Learned estimates of DFT results for materials that may not exist (not first-principles results):

Crystal  Space group  Case  Theory  Remark  Result
amorphous Si-Ba-Ca-O-N (cation ratio Si:Ba:Ca = 62:23:15, N/(N+O) = 0.14)  -  -  ML-r2SCAN+rVV10  a learned potential made the glass  density 3.49 g cm⁻³
amorphous silicon zirconium oxide (Zr/(Si+Zr) = 0.42)  -  -  ML-r²SCAN  a learned potential made the glass  DC dielectric constant 8.9
crystalline Mo3Sc on amorphous ZrO2 with 2 O/nm² between them  -  -  ML-r²SCAN  a learned potential made the glass; this method failed a lab check  effective work function 3.67 eV
Sr2HPO3·5H2O  Pmn21, #31  -  ML-HSE  -  ε_inf 2.40
amorphous Ti47Si38Hf15 oxide  -  -  ML-r²SCAN  a learned potential made the glass  DC dielectric constant 12.3
RhNa3O3  R-3, #148  -  ML-r²SCAN  -  valence-band hole effective mass 9.3 m_0
aluminum arsenide/Si0.21875Ge0.78125 heterojunction on a (001) Si0.25Ge0.75 substrate  -  -  ML-HSE06 + SOC  this method failed a lab check  ΔE_c (Si0.21875Ge0.78125 relative to AlAs) 0.11 eV
strontium monosilicide/hafnium oxide interface  -  -  ML-r²SCAN  a learned potential made the glass; this method failed a lab check  effective work function 3.28 eV
amorphous TaZrTiMgOx (Ta:Zr:Ti:Mg = 29:26:24:21)  -  -  ML-r2SCAN+rVV10  a learned potential made the glass  elastic modulus 117 GPa
crystalline Ti3NbN4/hafnium silicate interface  -  -  ML-r²SCAN  a learned potential made the glass; this method failed a lab check  effective work function 3.96 eV
Li2W4O8I3Cl7  P-1  (100) surface  ML-r2SCAN+rVV10  -  surface energy γ 0.15 J/m2
amorphous ZnZrOx (Zn:Zr = 59:41)  -  -  ML-r2SCAN+rVV10  a learned potential made the glass  density 5.54 g cm⁻³